Calculated results with some random noise added

baddeleyite-type hafnium oxide, complex of zirconium on the hafnium site and an oxygen-site vacancy
functional: approximate HSE06 hybrid DFT
association energy (positive means attraction) for (Zr(Hf)-V(O))[2+] formed from Zr(Hf)[0] + V(O)[2+]: 0.07 eV

ZrO2 (space group P21/c), As migration by the interstitial mechanism, monoclinic, charge +5
functional: approximate r2SCAN meta-GGA
migration energy (Em) parallel to [1 0 1]: 2.58 eV

4H-silicon carbide, diffusion of the B(C)-V(C) complex, q = +1
functional: approximate r2SCAN meta-GGA
migration energy in the (0 0 1) plane: 5.67 eV

Si3N4 (space group P63/m), Cr migration by the interstitial mechanism, β-phase, charge +2, unpaired electrons: 4
functional: approximate r2SCAN meta-GGA
migration energy (Em) parallel to [0 0 1]: 0.33 eV

GaN (gallium nitride), complex of calcium on the gallium site and iron on the gallium site
functional: approximate HSE06 hybrid DFT
association energy (positive means attraction) for neutral defects: 0.14 eV

sapphire (alumina), complex of germanium on the aluminum site and an oxygen interstitial
functional: approximate HSE06 hybrid DFT
association energy (positive means attraction) for (Ge(Al)-O(i))[3-] formed from Ge(Al)[1-] + O(i)[2-]: 0.01 eV